Output of a DFT surrogate for known or invented materials.

[ML-r2SCAN+rVV10] monolayer MoS2 on AuIn2(111): unrelaxed interfacial cleavage energy = 0.47 J/m^2
[ML-r2SCAN+U] Ba2Ge3O8 (space group C2/m), at 300 K: lattice contribution to thermal conductivity in the isotopically pure limit = 3.4 W/mK
[ML-DFT-r2SCAN] La2MgPt2In3 (space group Cm): shear modulus μ = 32.4 GPa
[ML-r2SCAN+rVV10 with HSE06 band edges] TbAs (100)/ZnGeAs2 (100) interface (remark: this method failed a lab check; 4f levels left out): Schottky barrier to the conduction band = 0.86 eV
[an ML model of a dielectric-dependent hybrid + SOC] Ba0.5Sr0.5Hf0.5Sn0.5O3/LaLu0.5Sc0.5O3 interface, pseudomorphic on SrZrO3(001) (remark: this method failed a lab check): barrier height for electrons going from the first layer to the second layer = 0.50 eV
[ML-DFT-r2SCAN] Ru2Ge (space group Pnma), Ru_Ge–Ge_Ru double antisite, charge: 0: ΔE for site exchange of a nearby atom pair = 1.21 eV
[ML-r2SCAN+rVV10] InVO4 (011)/ScB2 (10-11) stack (remark: this method failed a lab check): work of interfacial separation = 2.31 J/m^2
[ML-DFT-HSE06] Ni2MnO5 (space group C2/m): formation energy per atom = -1.19 eV per atom
[ML-DFT-r2SCAN] Sc4Pd12Cu (space group Im-3m): formation energy per atom = -0.77 eV per atom
[ML-HSE06 + SOC] Ga0.875Al0.125Sb/In0.3125Al0.6875As0.25Sb0.75 interface, pseudomorphic on In0.1875Ga0.8125Sb(001) (remark: this method failed a lab check): barrier height for holes going from the first layer to the second layer = 0.36 eV
[ML-DFT-r2SCAN] Zr4Rh7Ge6(310) slab (space group Im-3m): γ_surf = 1.92 J/m^2
[ML-DFT-HSE06] BeSnAs2 (space group I-42d), lithium at the beryllium position (remark: further charges may be stable): ε(-/0) − E_v = 0.03 eV